# Approximate values from a learned model for materials that may not exist (not simulated directly)

With ML-r2SCAN shifted to the HSE06 gap, we obtain for Sb4RaO8 (P1, triclinic) an optical birefringence (λ → ∞) of 0.10.

Calculations on Ca4Zn4SbAs3F4 (P1, triclinic) with ML-r2SCAN shifted to the HSE06 gap yield an optical birefringence (λ → ∞) of 0.23.

With ML-r2SCAN shifted to the HSE06 gap, we obtain for La3Fe5PbO14 (P321, trigonal) an optical birefringence (λ → ∞) of 0.04.

With ML-r2SCAN shifted to the HSE06 gap, we obtain for BaWPtO6 (P312) an optical birefringence (λ → ∞) of 0.20.

With ML-r2SCAN+rVV10 shifted to the HSE06 gap, we obtain for LiBe3GaH15C12Cl5 (P-1) an optical birefringence (λ → ∞) of 0.06.

Calculations on Er3CuSnS7 (P63) with ML-r2SCAN shifted to the HSE06 gap yield an optical birefringence (λ → ∞) of 0.04.

Calculations on Sr5Hf4Zr6F50 (C2/c, monoclinic) with ML-r2SCAN shifted to the HSE06 gap yield an optical birefringence (λ → ∞) of 0.016.

Calculations on Na2CaSiSe4 (R3, rhombohedral) with ML-r2SCAN+rVV10 shifted to the HSE06 gap yield an optical birefringence (λ → ∞) of 0.025.

Calculations on PbGe2I6 (R-3m, rhombohedral) with ML-r2SCAN+rVV10 shifted to the HSE06 gap yield an optical birefringence (λ → ∞) of 0.07.

Calculations on Ge5Tl3HgO3 (P2_1/c, monoclinic) with ML-r2SCAN+rVV10 shifted to the HSE06 gap yield an optical birefringence (λ → ∞) of 0.23.

Calculations on NiMgTa2O7 (Immm) with ML-r2SCAN shifted to the HSE06 gap yield an optical birefringence (λ → ∞) of 0.08.

With ML-r2SCAN shifted to the HSE06 gap, we obtain for Lu2(SnN2)3 (R-3c) an optical birefringence (λ → ∞) of 0.07.

With ML-r2SCAN+U shifted to the HSE06 gap, we obtain for MnCrSeO6 (P21212) an optical birefringence (λ → ∞) of 0.15.

With ML-r2SCAN+U shifted to the HSE06 gap, we obtain for CsAg5ZnFeO5 (Cm) an optical birefringence (λ → ∞) of 0.09.

With ML-r2SCAN+U shifted to the HSE06 gap, we obtain for CaFe4V2O12 (P6_3/mmc, hexagonal) an optical birefringence (λ → ∞) of 0.04.

Calculations on KNa3Ce4Te3Se4S (P2_1, monoclinic) with ML-r2SCAN+rVV10 shifted to the HSE06 gap yield an optical birefringence (λ → ∞) of 0.09.

Calculations on Zn2GeS3 (Cmc2_1, orthorhombic) with ML-r2SCAN shifted to the HSE06 gap yield an optical birefringence (λ → ∞) of 0.09.

Calculations on Sr4Y3F17 (P1, triclinic) with ML-r2SCAN shifted to the HSE06 gap yield an optical birefringence (λ → ∞) of 0.006.

With ML-r2SCAN+rVV10 shifted to the HSE06 gap, we obtain for C14H18PdN4O14 (P-1, triclinic) an optical birefringence (λ → ∞) of 0.3.

With ML-r2SCAN+U shifted to the HSE06 gap, we obtain for Y2W2O7 (C2) an optical birefringence (λ → ∞) of 0.11.

With ML-r2SCAN+U+rVV10 shifted to the HSE06 gap, we obtain for KH4V(HPO3)2 (P4/n, tetragonal) an optical birefringence (λ → ∞) of 0.03.

With ML-r2SCAN shifted to the HSE06 gap, we obtain for CS2 (Pbca, orthorhombic) an optical birefringence (λ → ∞) of 0.5.

With ML-r2SCAN+rVV10 shifted to the HSE06 gap, we obtain for Ra8P4OF2 (I4/mmm, tetragonal) an optical birefringence (λ → ∞) of 0.07.

With ML-r2SCAN shifted to the HSE06 gap, we obtain for Ba2CuWO6 (I4/mmm, tetragonal) an optical birefringence (λ → ∞) of 0.15.

With ML-r2SCAN+U shifted to the HSE06 gap, we obtain for Li2MnV4O12 (P2_1/c, monoclinic) an optical birefringence (λ → ∞) of 0.12.

With ML-r2SCAN+rVV10 shifted to the HSE06 gap, we obtain for B2O3NH3 (P1, triclinic) an optical birefringence (λ → ∞) of 0.07.

With ML-r2SCAN+rVV10 shifted to the HSE06 gap, we obtain for AlBiB2O6 (Cmce, orthorhombic) an optical birefringence (λ → ∞) of 0.08.

With ML-r2SCAN+U shifted to the HSE06 gap, we obtain for Y2ZrCrO6 (P-1, triclinic) an optical birefringence (λ → ∞) of 0.07.

Calculations on Ba2SrLi6Zn12O18 (P4/ncc, tetragonal) with ML-r2SCAN shifted to the HSE06 gap yield an optical birefringence (λ → ∞) of 0.006.

With ML-r2SCAN+rVV10 shifted to the HSE06 gap, we obtain for Cs3SnBiS7 (P-1, triclinic) an optical birefringence (λ → ∞) of 0.20.

With ML-r2SCAN shifted to the HSE06 gap, we obtain for Cr2Al2SiS7 (P2_1, monoclinic) an optical birefringence (λ → ∞) of 0.15.

With ML-r2SCAN+rVV10 shifted to the HSE06 gap, we obtain for YAg5Te4 (C2/c, monoclinic) an optical birefringence (λ → ∞) of 0.21.